These calculated values have been blurred a little, so none is exact

According to approximate DFT-HSE06, P$_{\mathrm{i}}$ migration in polar orthorhombic hafnium dioxide (charge state -1) has a ΔE$_{m}$ ([1 0 0] direction) of 0.55 eV.
At the approximate DFT-HSE06 level, a Be–B defect pair (BeSi–BSi) in 4H-carborundum (P6$_{3}$mc, #186) shows an E(3−/2−) - E$_{VBM}$ of 2.11 eV.